{"compound": "LiCaYS₃", "space_group": "C2/m", "method": "ML-DFT (r2SCAN)", "effective mass of a hole (m*_h) [m0]": 1.1}
{"compound": "Pm3̄m SrMg(111)/Pbca PdSe₂(001) interface", "method": "ML-r2SCAN+rVV10 with HSE06 band edges", "remark": "this method failed a lab check", "n-type Schottky barrier [eV]": 0.3}
{"compound": "La3CrC3", "space_group": "Cmcm", "method": "ML-DFT (r2SCAN)", "E_f [eV/atom]": -0.2}
{"compound": "NbN on Si(001), with segregated Ca", "method": "ML-r2SCAN with HSE06 band edges", "remark": "this method failed a lab check", "n-type Schottky barrier [eV]": 0.4}